All results below come from a machine-learned surrogate that estimates what the named method would give; none is a calculation or measurement. Some random noise has been added.

ML-estimated HSE06 | a complex of the gold interstitial and zinc on a lattice site in diamond-cubic germanium (Fd-3m) | complex binding energy for neutral defects (positive means attraction) | 1.1 eV
At the ML-estimated HSE06 level, the association energy (> 0 is attractive) for neutral defects for the (Ag_Si–W_Si) defect complex in diamond cubic silicon is about 0.56 eV.
As for a dopant-vacancy complex of composition InTeV in elemental silicon (remark: all defects neutral), the overall binding energy with ML-estimated HSE06 comes out at about 4.9 eV.
Density functional theory with ML-estimated HSE06 puts the pair binding energy (positive means attraction) for neutral pair from neutral constituents for a Cu interstitial adjacent to a F interstitial in diamond cubic elemental silicon (Fd3̄m) at 0.8 eV.
Density functional theory with ML-estimated HSE06 puts the binding energy (positive if they attract) (between neutral defects) for a defect pair of Cr replacing Si and Re replacing Si in zinc-blende Si<sub>0.5</sub>Ge<sub>0.5</sub> (ordered alloy phase) at about 0.64 eV.
Note on a Mo interstitial defect neighboring an O interstitial defect in diamond-cubic germanium (Fd-3m, no. 227): association energy (> 0 is attractive) for neutral defects with ML-estimated HSE06 is about 0.5 eV.
In ML-estimated HSE06, the binding energy of the complex (neutral defects, positive means attraction) associated with Cd on Ge's site next to interstitial W in zinc-blende SiGe (F-43m, an ordered alloy) is 1.8 eV.
The binding energy Eb for neutral defects (energy released on pairing) for As incorporated on the Si sublattice complexed with La incorporated on the Si sublattice in zinc-blende Si₀.₅Ge₀.₅ (F4̄3m, an ordered alloy), according to ML-estimated HSE06, is about 1.4 eV.
Turning to the defect in Si-I made by adding interstitial gold to a dopant-vacancy complex of composition Ge4V, the ML-estimated HSE06 sequential binding energy (energy with which the preformed neutral cluster holds one further neutral interstitial) amounts to 5.1 eV.
The predicted pair binding energy for neutral defects (isolated defects minus complex) for H on Si's site next to Mo on Si's site in diamond cubic Si (Fd-3m), using ML-estimated HSE06, is about 2.3 eV.
The ML-estimated HSE06 result for the trapping energy (energy released when the neutral cluster binds one more neutral interstitial) of a vacant site bordered by four In in substitutional positions in diamond-cubic germanium (Fd-3m) with one tungsten atom in an interstitial position attached is 1.65 eV.
For substitutional palladium paired with a carbon interstitial in diamond-cubic Ge, the binding energy (positive if bound) for neutral pair from neutral constituents at the ML-estimated HSE06 level of theory is about 1.51 eV.
In ML-estimated HSE06, the incremental binding energy (separate cluster and interstitial minus the combined complex, all neutral) associated with the B_i defect added to the vacancy-dopant cluster BiV in germanium is 4.4 eV.
The ML-estimated HSE06 data give the binding energy for neutral defects (energy released on pairing) for a complex of Fe at a substitutional site and Ru at a substitutional site in diamond-cubic germanium (Fd-3m) as about 1.0 eV.
